Estimated by a model fitted to DFT

- quartz (silica) (space group P3_221), sodium–zirconium defect pair (NaSi–ZrSi): surrogate DFT-HSE06 (remark: shallow levels aren't counted) transition level ε(2-/3-) measured down from the CBM 3.53 eV
- tetragonal zirconium dioxide, Pt_i migration, +2 charge state: ML-predicted DFT-HSE06 migration barrier 2.28 eV
- zinc-blende gallium arsenide, arsenic–vacancy defect pair (AsGa–VAs): ML-DFT-HSE06 E_bind (As_Ga (q = 0) + Vac_As (q = -1) -> (As_Ga–Vac_As) (q = -1), isolated defects minus complex) 1.39 eV
- hafnia (space group Pca2_1), rhenium–tin defect pair (ReHf–SnHf): ML-predicted DFT-HSE06 (remark: shallow levels aren't counted) transition level ε(4-/5-) measured from the VBM 5.45 eV
- alpha-aluminum oxide, sulfur–iron defect pair (S_O–Fe_i): estimated DFT-HSE06 E_bind (S_O (q = +1) + Fe_i (q = +3) -> (S_O–Fe_i) (q = +4), isolated defects minus complex) -0.37 eV
- 4H-silicon carbide, selenium–silicon defect pair (SeC–SiC): surrogate DFT-HSE06 (remark: shallow levels aren't counted) transition level ε(+/0) measured from the VBM 2.57 eV
- h-BN (space group P63/mmc), Se on N's site next to interstitial B: ML-estimated DFT-HSE06 E_bind (neutral pair from neutral constituents, isolated defects minus complex) 3.4 eV
- zinc-blende ZnSe, Ag_i migration, +2 charge state: ML-estimated DFT-HSE06 migration barrier 0.48 eV
- beta-Si3N4 (space group P63/m), Ba on Si's site next to C on Si's site: estimated DFT-HSE06 E_bind (Ba_Si (q = +1) + C_Si (q = +1) -> (Ba_Si–C_Si) (q = +2), isolated defects minus complex) 1.98 eV
- B4 zinc oxide, indium–nitrogen defect pair (In_Zn–N_i): ML-estimated DFT-HSE06 E_bind (In_Zn (q = +1) + N_i (q = 0) -> (In_Zn–N_i) (q = +1), isolated defects minus complex) 0.05 eV
- cubic yttria (space group Ia-3), carbon–nitrogen defect pair (CO–NO): ML-predicted DFT-HSE06 (remark: shallow levels aren't counted) transition level ε(3+/+) measured down from the CBM 2.45 eV
- rutile tin dioxide, beryllium–nickel defect pair (BeSn–NiSn): ML-estimated DFT-HSE06 (remark: shallow levels aren't counted) transition level ε(2+/+) measured from the VBM 0.1 eV
- HZO (space group Pc), vacancy–manganese defect pair (Vac_O–Mn_i), an ordered alloy: ML-DFT-HSE06 (remark: shallow levels aren't counted) transition level ε(+/0) measured from the VBM 3.96 eV
- IGZO (space group P2/m), lanthanum–yttrium defect pair (LaZn–YZn), an ordered alloy: surrogate DFT-HSE06 E_bind (La_Zn (q = +1) + Y_Zn (q = +1) -> (La_Zn–Y_Zn) (q = +2), isolated defects minus complex) -0.18 eV
- wurtzite gallium nitride (space group P6_3mc), copper–tellurium defect pair (CuGa–TeN): ML-DFT-HSE06 (remark: shallow levels aren't counted) transition level ε(3+/2+) measured from the VBM 0.16 eV
- bixbyite scandia, phosphorus–tellurium defect pair (PO–TeO): surrogate DFT-HSE06 E_bind (P_O (q = -1) + Te_O (q = 0) -> (P_O–Te_O) (q = -1), isolated defects minus complex) 0.64 eV
- wurtzite AlN (space group P63mc), interstitial Cl next to interstitial Fe: ML-DFT-HSE06 E_bind (Fermi energy at the conduction band edge, isolated defects minus complex) 0.6 eV
- cubic diamond (carbon), indium–copper defect pair (In_C–Cu_i): ML-predicted DFT-HSE06 E_bind (In_C (q = 0) + Cu_i (q = +1) -> (In_C–Cu_i) (q = +1), isolated defects minus complex) 1.08 eV